Estimates for ideal, clean interfaces

Pm-3m TmIn3(100) on P42/mnm SnO2(110) | ML-predicted r2SCAN+rVV10 (remark: this method failed a lab check: work of separation) | interfacial work of separation 2.43 J/m^2